# Neural-network predictions (not simulated directly)

We ran ML-r²SCAN on a (100) slab of Fe₃PtB₂ in No. 2 and found that its HCOO adsorption energy (r2SCAN) is -2.00 eV.
When the (10-10) surface of PtNi4Ga in P-6m2 is calculated with ML-RPBE, the RPBE adsorption energy of N is 0.14 eV.
We ran ML-RPBE on a (411) slab of Th₂CoAm₄Si₂ in No. 139 and found that its RPBE adsorption energy of H is -0.68 eV.
When a (101̄3) slab of Cs₈LuTl₃Bi₈ in No. 156 is calculated with an ML model of the study of adsorption in HSE06+D4 (starting from r2SCAN+rVV10's structures), the H adsorption energy (HSE06+D4) is -0.11 eV.
When a (112) slab of GdNi₃ZnB in No. 65 is calculated with ML-RPBE, the RPBE adsorption energy of H is -0.68 eV.
We ran ML-RPBE on the (001) surface of ThCu2Al2 in P4/nmm and found that its RPBE adsorption energy of N is -1.99 eV.
When a (201̄) slab of Nb₁₀Mo in No. 12 is calculated with ML-BEEF-vdW, on RPBE's structures, the H adsorption energy (BEEF-vdW) is -0.83 eV.
We ran ML-r²SCAN on a (114) slab of ZrNb₃Ga₄Co₅ in No. 119 and found that its hydrogen adsorption energy calculated with the r²SCAN functional is -1.13 eV.
We ran ML-r²SCAN on a (001) slab of Sc₃OC₂ in No. 71 and found that its oxygen adsorption energy calculated with the r²SCAN functional is -1.13 eV.
When a (201̄) slab of MgBeP₂O₇ in No. 5 is calculated with ML-r²SCAN, the oxygen adsorption energy calculated with the r²SCAN functional is 2.67 eV.
When the (111) surface of Cu2AuAl in Pmma is calculated with ML-r²SCAN, the hydrogen adsorption energy calculated with the r²SCAN functional is -0.20 eV.
When the (10-13) surface of AcHS in P63/mmc is calculated with an ML model of the study of adsorption in HSE06 (starting from r2SCAN+rVV10's structures), the HSE06 adsorption energy of S is -0.59 eV.